{"formula": "Al2Se2S", "sg": "C2/m", "xc": "ML-r2SCAN", "α_V/3 at room temperature [ppm/K]": 12.6}
{"formula": "CoAl2Si", "sg": "I4/mmm", "xc": "ML-r2SCAN", "α_V/3 at room temperature [ppm/K]": 11.9}
{"formula": "Th2HfTe7Se4", "sg": "I-4", "xc": "ML-r2SCAN", "α_V/3 at room temperature [ppm/K]": 16.1}
{"formula": "NiMnYC2", "sg": "C2/m", "xc": "ML-r2SCAN", "α_V/3 at room temperature [ppm/K]": 7.8}
{"formula": "Ni5Ga7Mn16Y6Ge3", "sg": "Fm-3m", "xc": "ML-r²SCAN, quasi-harmonic to first order", "average linear CTE at room temperature (r2SCAN) [ppm/K]": 13.8}
{"formula": "AlIr3La2", "sg": "R-3m", "xc": "ML-r²SCAN, quasi-harmonic to first order", "average linear CTE at room temperature (r2SCAN) [ppm/K]": 9.9}
{"formula": "La12Y8C15", "sg": "I-43d", "xc": "ML-r2SCAN", "α_V/3 at room temperature [ppm/K]": 9.6}
{"formula": "Pt4In2PaLa", "sg": "P3", "xc": "ML-r2SCAN", "α_V/3 at room temperature [ppm/K]": 10.7}
{"formula": "AlGa3Cs4Si2P8", "sg": "P2_12_12", "xc": "ML-r²SCAN+rVV10, quasi-harmonic to first order", "average linear CTE at room temperature (r2SCAN) [ppm/K]": 14.4}
{"formula": "MnIn", "sg": "P4/mmm", "xc": "ML-r2SCAN", "α_V/3 at room temperature [ppm/K]": 19.4}
{"formula": "Be2AuTi2", "sg": "P4/mbm", "xc": "ML-r²SCAN, quasi-harmonic to first order", "average linear CTE at room temperature (r2SCAN) [ppm/K]": 8.4}
{"formula": "ZnMgSi2As4", "sg": "I-4", "xc": "ML-r²SCAN+rVV10, quasi-harmonic to first order", "average linear CTE at room temperature (r2SCAN) [ppm/K]": 5.3}